1. MgTa₂O₆ (magnesium tantalate) (space group P4₂/mnm, no. 136), point defect W(Ta): ML-r²SCAN with HSE06 band edges (remark: further charges may be stable) acceptor ionization energy (0/-1) 3.81 eV
2. TiAl₃(001)/GaP(100): ML-r²SCAN+rVV10 with HSE06 band edges (remark: this method failed a lab check) Schottky barrier height for electrons 1.59 eV
3. amorphous S29P8Ti4Se59: ML-r²SCAN with HSE06's shift (remark: a learned potential made the glass; this method failed a lab check) estimated Tauc optical gap 1.65 eV
4. Pd(AlF₄)₂ (space group C2/m, no. 12): ML-r²SCAN+rVV10 bulk elastic modulus 86 GPa
5. BaCaUSe2O9 (space group P-1): ML-r²SCANh (remark: without LO-TO splitting) highest phonon wavenumber at q = 0 (without LO–TO splitting) 883 cm^-1
6. SrLaAlO4 (space group P42/nmc): ML-HSE06 high-frequency dielectric constant 3.83
7. ZnBeSeO (space group R3m, no. 160), (112̄0) surface plane: ML-r²SCAN+rVV10 E_vac − E_VBM 5.80 eV
8. RbGdTe₂ (space group R3̄m, no. 166), (101̄4) surface plane, from the bulk band edges: ML-HSE06 E_vac − E_VBM 4.76 eV
9. Sr0.5Pb0.5Zr0.75Ti0.25O3/LaLuO3 on KTa0.5Sb0.5O3(001): an ML model of a dielectric-dependent hybrid + spin-orbit coupling (remark: this method failed a lab check) conduction band offset of the second layer with respect to the first layer 2.73 eV
10. amorphous C40B29Al31 at 2.709 g/cm³: ML-r²SCAN+rVV10 (remark: a learned potential made the glass) elastic modulus 292 GPa
11. VRh on α-Ga2O3(11-20): ML-r2SCAN interface energy -1.29 J/m2
12. Y₈GeC₆ (space group Fm3̄m, no. 225): ML-r²SCAN+rVV10 G 63 GPa
13. Ba₃La₃Zn₃Cu₅Si₂ (space group Amm2, no. 38), point defect v(Zn)⁰, zinc-rich environment: ML-r2SCAN E_form 0.91 eV
14. Sr3Gd4O9 (space group R3): ML-r²SCANh ε(0) 19.6
15. face-centered cubic nickel, single niobium impurity atom: ML-r2SCAN solution energy relative to the elemental solute -0.56 eV
16. YIn on top of Ga₂AsP(001): ML-r2SCAN interface energy -1.01 J/m2
17. bilayer LuF(OH)₂ (space group 62): ML-r²SCAN+rVV10 (remark: this method failed a lab check) work of adhesion 0.824 J/m2
18. crystalline AlHf/a-HfO₂ stack: ML-r2SCAN (remark: a learned potential made the glass; this method failed a lab check) Φm,eff 3.61 eV
19. Ag2InAlO4 (space group P-3m1), (10-11) surface: ML-r2SCAN Ead of F using r²SCAN 0.29 eV
20. Fd-3m LaNi2(110) on Fm-3m CaS(100): ML-r²SCAN+rVV10 with HSE06 band edges (remark: this method failed a lab check) Schottky barrier height for electrons 0.53 eV
21. Na4Ba2SnSb4 (space group Cmc21), (010) surface: ML-r²SCAN+rVV10 E_vac − E_VBM 3.01 eV
22. ZnAlGaSe4 (space group P21/m): ML-r²SCAN+rVV10 G 22.4 GPa
23. In0.25Al0.75As/In0.375Al0.625As0.5625Sb0.4375 on Al0.5Ga0.5As(001): ML-HSE06 + spin-orbit coupling (remark: this method failed a lab check) valence band offset of the first layer with respect to the second layer -0.81 eV
24. SmMoO₄F (space group P2₁/c, no. 14): ML-r2SCAN r2SCAN-BTE orientationally averaged lattice thermal conductivity at 300 K in the isotopically pure limit 2.02 W/(m K)
25. graphite contact to single-layer BiOBr: ML-r²SCAN+rVV10 with HSE06 band edges (remark: this method failed a lab check) Schottky barrier height for electrons -0.17 eV
26. As₁₃Ge₂S₂₄ (space group P3̄1c, no. 163): ML-r²SCAN+U+rVV10 bulk elastic modulus 29.8 GPa
27. RuO₂(110) contact to single-layer Bi₂Te₃: ML-r²SCAN+rVV10 with HSE06 band edges (remark: this method failed a lab check) Schottky barrier height for electrons -0.15 eV
28. Gd₂Cu₄SiO₁₀ (space group Cm, no. 8), O vacancy diffusion, ion charge: -2, path: the easiest: ML-r²SCAN+U on a learned potential's paths activation energy for migration 0.74 eV
29. Tl(0001) on V2O5(001) (shcherbinaite structure): ML-r²SCAN+rVV10 (remark: this method failed a lab check) interfacial work of separation 0.81 J/m2
30. Ga₄GeSb₂Te (space group I4̄2m, no. 121), (001) surface plane: an ML model of the study of adsorption in HSE06+D4 (starting from r²SCAN's structures) adsorption energy ΔE_O calculated with HSE06+D4 0.52 eV
31. Ca₂GaBiS₅ (space group Pnma, no. 62), (010) surface plane, from the bulk band edges: ML-r²SCAN+rVV10 E_vac − E_VBM 5.27 eV
32. LaScO₃ (lanthanum scandate) (space group Pnma, no. 62), point defect Hᵢ, at the chemical potential limit most favorable to the defect: ML-r²SCAN with HSE06 band edges (remark: further charges may be stable) formation energy for EF in the middle of the band gap 1.32 eV